# Neural-network predictions (not calculations)

ML-r2SCAN run on amorphous Sb86Y14 oxide (remark: a learned potential made the glass) finished: static relative permittivity = 15.2
ML-r2SCAN run on amorphous Si62In38 oxide (remark: a learned potential made the glass) finished: static relative permittivity = 7.6
ML-r2SCAN run on glassy 75Na2O·25Y2O3 (remark: a learned potential made the glass) finished: static relative permittivity = 11.1
ML-r2SCAN run on glassy 53.8B2O3·17.1Al2O3·20.5WO3·8.5TiO2 (remark: a learned potential made the glass) finished: static relative permittivity = 5.28
ML-r2SCAN run on glassy 58.1Y2O3·29.1SiO2·12.8Al2O3 (remark: a learned potential made the glass) finished: static relative permittivity = 14.5
ML-r2SCAN run on glassy 80ZnO·15SnO2·5HfO2 (remark: a learned potential made the glass) finished: static relative permittivity = 14.0
ML-r2SCAN run on glassy Si25As9Se66 (remark: a learned potential made the glass) finished: static relative permittivity = 6.44
ML-r2SCAN run on amorphous Si42Al41B17 oxynitride with 18% N (remark: a learned potential made the glass) finished: static relative permittivity = 6.11
ML-r2SCAN run on glassy 50.9SnO2·18.3Ga2O3·30.8MgO (remark: a learned potential made the glass) finished: static relative permittivity = 12.9
ML-r2SCAN run on glassy Ti24Si25Te51 (remark: a learned potential made the glass) finished: static relative permittivity = 16.5
ML-r2SCAN run on glassy 67SnO2·23ZnO·10WO3 (remark: a learned potential made the glass) finished: static relative permittivity = 14.9
ML-r2SCAN run on amorphous Ge38Te37S25 (remark: a learned potential made the glass) finished: static relative permittivity = 18.0
ML-r2SCAN run on glassy Nb0.36Ta0.33Hf0.31O1.454N0.594 (remark: a learned potential made the glass) finished: static relative permittivity = 24.7
ML-r2SCAN run on glassy Hf0.81La0.15Sr0.04O1.084N0.534 (remark: a learned potential made the glass) finished: static relative permittivity = 22.8
ML-r2SCAN run on glassy Nb72N28 (ρ = 2.255 g/cm³) (remark: a learned potential made the glass) finished: static relative permittivity = 17.6
ML-r2SCAN run on glassy Si0.69Ti0.31O0.706N0.863 (remark: a learned potential made the glass) finished: static relative permittivity = 11.4
ML-r2SCAN run on glassy Al10Ge12Se78 (remark: a learned potential made the glass) finished: static relative permittivity = 8.4
ML-r2SCAN run on amorphous Al58Mo37Ge5 oxide (remark: a learned potential made the glass) finished: static relative permittivity = 9.8
ML-r2SCAN run on amorphous Si33Ti16Se51 (remark: a learned potential made the glass) finished: static relative permittivity = 9.9
ML-r2SCAN run on glassy 67Al2O3·11.6La2O3·21.4HfO2 (remark: a learned potential made the glass) finished: static relative permittivity = 12.1
ML-r2SCAN run on amorphous In53Ti28Sn19 oxide (remark: a learned potential made the glass) finished: static relative permittivity = 18.5
ML-r2SCAN run on amorphous In51S49 (remark: a learned potential made the glass) finished: static relative permittivity = 15.9
ML-r2SCAN run on glassy 20.1Al2O3·36.2BaO·29.5HfO2·14.1Y2O3 (remark: a learned potential made the glass) finished: static relative permittivity = 14.1
ML-r2SCAN run on glassy 33.6Bi2O3·63ZrO2·3.4Nb2O5 (remark: a learned potential made the glass) finished: static relative permittivity = 25.6